Estimates from a network trained on simulations for possibly hypothetical materials (not simulated directly):

When MgCN2 (space group I-4m2) is calculated with an ML model of a calculation of effective masses (r²SCAN on HSE06's structure, without spin-orbit coupling), the ⟨mh*⟩ is 1.6 mₑ.